Estimated by a model fitted to DFT

[estimated r2SCAN+rVV10] ZrB12 (100)/NaRhO2 (0001) interface (remark: this method failed a lab check: work of separation): work of separation = 1.13 J/m²
[estimated r2SCAN+rVV10] TbVO4 (110)/ZnO (10-10) interface: work of separation = 1.01 J/m²
[estimated r2SCAN+rVV10] Si (100)/Ag2BaS2 (0001) interface: work of separation = 0.96 J/m²
[estimated r2SCAN+rVV10] Pm-3m RbGeI3(110) on P21/m TiS3(10-1): work of separation = 0.2 J/m²
[estimated r2SCAN+rVV10] Ta (110)/Ta-terminated Ta2AlC (0001) stack (remark: this method has passed no lab check, and failed one on pairs that react): work of separation = 5.68 J/m²
[estimated r2SCAN+rVV10] Nb3Sn (100)/MnS (100) interface (remark: this method failed a lab check: work of separation): work of separation = 1.97 J/m²
[estimated r2SCAN+rVV10] Fm-3m Co(110) on Fdd2 Sr3P4(100) (remark: this method failed a lab check: work of separation): work of separation = 2.52 J/m²
[estimated r2SCAN+rVV10] Cmcm Nb2B3(010) on Fm-3m PtIn2(110): work of separation = 3.06 J/m²